rhombohedral Pt$_2$PdSi$_4$ in No. 166 by ML-r²SCAN => plasma energy 6.27 eV
tetragonal LaSiZnSn$_2$ in No. 115 by ML-r²SCAN => plasma energy 4.99 eV
AuNbSe2 in P63/mmc by ML-r²SCAN => plasma energy 0.66 eV
Ba2MnBiAs9Pd5 in P4/nmm by ML-r²SCAN => plasma energy 3.09 eV
hexagonal DyTi$_6$Fe$_7$B$_7$ in No. 168 by ML-r²SCAN => plasma energy 1.55 eV
cubic Sc$_{11}$Co$_4$ in No. 225 by ML-r²SCAN => plasma energy 1.28 eV
tetragonal Y$_{15}$Fe$_{10}$Ni$_4$Ir$_6$Au$_3$ in No. 140 by ML-r²SCAN => plasma energy 1.73 eV
orthorhombic WNi$_3$ in No. 59 by ML-r²SCAN => plasma energy 3.64 eV
tetragonal RuPtAl$_2$ in No. 123 by ML-r²SCAN => plasma energy 5.00 eV
tetragonal Sc$_{21}$Al$_3$CoAs$_6$Pd in No. 119 by ML-r²SCAN => plasma energy 1.28 eV
tetragonal CaPd$_2$Sn$_2$ in No. 129 by ML-r²SCAN => plasma energy 5.13 eV
monoclinic MgNi$_3$Si$_2$ in No. 12 by ML-r²SCAN => plasma energy 3.54 eV
tetragonal Zr$_3$P in No. 86 by ML-r²SCAN => plasma energy 1.50 eV
monoclinic CuPtCrO$_6$ in No. 15 by ML-r2SCAN+U => plasma energy 1.15 eV
Li2Cd3AgPd4 in P21/m by ML-r2SCAN, from the Fermi surface => mean intraband plasma frequency 5.67 eV
monoclinic TiPd$_2$In in No. 10 by ML-r²SCAN => plasma energy 3.33 eV
cubic La$_3$FeBi in No. 221 by ML-r2SCAN+rVV10 => plasma energy 3.96 eV
trigonal CuV in No. 164 by ML-r²SCAN => plasma energy 3.95 eV
orthorhombic Ba$_3$Pd$_3$Sn in No. 63 by ML-r²SCAN => plasma energy 2.21 eV
monoclinic Sc$_2$Al$_2$Ga$_3$ in No. 12 by ML-r²SCAN => plasma energy 4.23 eV
monoclinic Sc$_2$Fe$_2$Ge$_2$C in No. 12 by ML-r²SCAN => plasma energy 2.00 eV
Sr7LiIn48Co8 in P4/mmm by ML-r²SCAN => plasma energy 2.54 eV
tetragonal Fe$_2$PdPt$_4$Cu in No. 99 by ML-r²SCAN => plasma energy 6.28 eV
VGaFePPt10 in R3m by ML-r²SCAN => plasma energy 2.67 eV
orthorhombic BaMgFe$_3$Co$_4$P$_5$ in No. 44 by ML-r²SCAN => plasma energy 1.95 eV
Y15Hf3Mg6Ga2Ir in P-62m by ML-r²SCAN => plasma energy 1.52 eV
monoclinic Mg$_{20}$Zn$_9$Ag$_6$Pd$_5$ in No. 6 by ML-r²SCAN => plasma energy 5.40 eV
trigonal Sc$_4$In$_2$GaN in No. 164 by ML-r²SCAN => plasma energy 3.56 eV
LaPtSb3 in I4mm by ML-r²SCAN => plasma energy 4.03 eV
Sr2MgCu3N4 in P-4m2 by ML-r²SCAN => plasma energy 2.84 eV
Al₂Au₂Dy in P2/m by ML-r²SCAN => plasma energy 4.95 eV
tetragonal Ti$_2$PdNi$_9$ in No. 123 by ML-r²SCAN => plasma energy 3.00 eV